Surrogate-model predictions

compound & method & remark & work of separation [J/m²] \\
\hline
Ag(110)/Bi$_2$O$_3$(10$\bar{1}$) interface & ML-r2SCAN+rVV10 & this method failed a lab check: work of separation & 0.6 \\
V$_3$S(101)/Cr$_3$C(010) interface & ML-r2SCAN+rVV10 & - & 5.18 \\